# ML estimates for known or invented materials

As2Se3 (arsenic triselenide) (P2_1/c, monoclinic), N on the Se site (NSe) by ML-HSE (remark: further charges may be stable) -> transition level above valence band (0/-1) 0.51 eV
Tl2SeS(010) surface (Fmmm, orthorhombic) by ML-RPBE -> adsorption energy of HCOO by RPBE 0.14 eV
cubic SrS(100)/tetragonal AlInAs2(001) [zincblende (100)] interface by ML-r2SCAN+rVV10 with HSE06 band edges -> valence offset (film less substrate) -1.64 eV
C4H4N6S2 (C2/c) by ML-HSE -> estimated band gap 4.18 eV
intermetallic Zr4AlFeHg (Cmcm, orthorhombic) by ML-r²SCAN -> estimated band gap 0.00 eV
AgSeF6 (R-3, rhombohedral) by ML-r²SCAN (remark: without LO-TO splitting) -> highest zone-center phonon frequency 515 cm-1
Nb2O5 (niobium pentoxide) (Pbam, orthorhombic), O vacancy migration, ion charge: -2, path: the easiest by ML-r2SCAN on a learned potential's paths -> migration barrier 0.79 eV
Rb3OBr (Pm-3m, cubic), Br vacancy (VBr) by ML-DD-RSH-CAM (remark: further charges may be stable) -> transition level above valence band (0/-1) 3.20 eV
ScNiGa2/Ge(001) Schottky contact by ML-r2SCAN with HSE06 band edges (remark: this method failed a lab check) -> electron barrier 0.32 eV
La3Ir2Al3 (C2/m), (001) surface by ML-r²SCAN -> surface energy 0.98 J/m2
glassy Ta–Ti–Al–O (24.1 at.% Ta, 3.3 at.% Ti, 2.4 at.% Al and 70.3 at.% O) by ML-r2SCAN+rVV10 (remark: a learned potential made the glass) -> density 6.94 g/cm³
ReSi electrode on a-ZrO2, with 2 O/nm² at the interface by ML-r²SCAN (remark: a learned potential made the glass; this method failed a lab check) -> effective work function 4.19 eV
Li2CoO3 (Fddd) by ML-r2SCANh (remark: without LO-TO splitting) -> highest zone-center phonon frequency 667 cm-1
Bi2As2Te3Se3 (R3m) by ML-r2SCAN+rVV10 -> mean electron effective mass 0.192 m_e
barium strontium calcium oxide Ba3Sr2CaO6 (C2/m, monoclinic) by ML-r²SCAN -> hole mass 1.50 m_e
ZnS0.125Se0.875/Si0.71875Ge0.28125 on Si(110) by ML-HSE06+SOC (remark: this method failed a lab check) -> electron barrier from the first layer into the second -0.21 eV
amorphous Al74Si26 oxynitride with 26% N by an ML model of a learned potential -> density 2.88 g/cm³
Au(001) on NaF(001) (rock salt structure) by ML-r2SCAN+rVV10 with HSE06 band edges -> electron barrier 4.86 eV
glassy SeS (atomic ratio Se:S = 82:18) by ML-r2SCAN+D3 (remark: a learned potential made the glass) -> estimated gap without tail states 1.73 eV
glassy Si–Y–Ta–O (14.6 at.% Si, 11.2 at.% Y, 8.1 at.% Ta and 66.2 at.% O) by ML-HSE (remark: a learned potential made the glass) -> estimated gap with tail states 5.22 eV
CuAl(SO4)2 (C2/m) by ML-HSE -> estimated band gap 4.82 eV
barium in tungsten at 900 K by ML-r²SCAN -> free energy of segregation to grain boundaries -3.05 eV
MgHgSbH2I3 (C222) by ML-HSE -> estimated band gap 2.30 eV
Mg4Al4GeTe11 (P-1), (001) surface, from the bulk band edges by ML-r2SCAN+rVV10 -> ionization energy 5.33 eV